# Values estimated by a neural network for known or invented materials

Calculations on amorphous Si62Nb32Cr6 oxynitride with 23% N with ML-r²SCAN+rVV10 (remark: a learned potential made the glass) yield a mean number of nearest neighbours around a cation of 4.42.
With ML-r2SCAN, we obtain for NbVMo (space group Imma) a ρλ of 13.5 ×10⁻¹⁶ Ω m².
Calculations on Sr<sub>9</sub>ThZr<sub>6</sub>Sc<sub>5</sub>O<sub>31</sub> (space group R3) with ML-r2SCAN yield a net magnetic moment μ of 0.000 μB/atom.
With ML-r²SCAN+rVV10 and r²SCAN, we obtain for Ga<sub>4</sub>I<sub>3</sub>Cl<sub>9</sub> (space group Cmcm) a position of the strongest infrared absorption band of 356 cm-1.